Predictions of a model fitted to DFT for materials that may not exist (not first-principles results)

When Be2Sr4Na3N6O3 (P63cm, #185) is calculated with ML-r2SCAN+rVV10, the heat of formation is -1.40 eV atom⁻¹. When Tl2Nb2MgTe5 (R-3m, #166) is calculated with ML-PBEsol, the electrical resistivity at 300 K is 171 uOhm cm. We ran ML-r2SCAN on LuTa4As4O6 (I4mm) and found that its bulk modulus B_0 is 147 GPa. We ran ML-PBEsol on a V4La5Se(011) slab (Immm, #71) and found that its γ_surf is 0.82 J/m2.